Formula, Space group, Functional, Modulus of elasticity in shear [GPa]
TiTa3Re2C, Fd-3m, ML-r2SCAN, 140